At the ML-r2SCAN+rVV10 level, BiP2As [R3m] shows a plasma frequency of 1.9 eV.
According to ML-r2SCAN+rVV10, 1L α-In2Se3 (octahedral indium down) supported on lead(110) has a unrelaxed work of separation of 0.5 J/m².
According to ML-hybrid DFT (HSE06), B11H27C22O12 [P-1] has an estimated band gap of 4.2 eV.
At the ML-DFT (r2SCAN) level, Ca3Si3Pd4Au2 [I4/mmm] shows a formation energy of -0.8 eV per atom.